Estimates, from a fitted model

For each compound: ML-estimated bandgap [eV]; ML-estimated Young modulus [GPa]
barium gadolinium indium oxide (Ba₂GdInO₅) 3.83, 120
zinc manganese oxide (Zn₀.₀₇Mn₂.₉₃O₄) 2.13, 140
In2FeS3.5Se0.5 1.29, 59
indium copper selenide (In₁.₇₅Cu₀.₂₅Se₂.₃) 1.18, 43
zirconium gallium sulfide (Zr₄GaS₈) (F4̄3m) 0.99, 80
CuPrSeS 1.92, 90
Cu0.75Co0.25Br 2.79, 36
B₃S₁₁Se₁₁Sm₉ 1.82, 72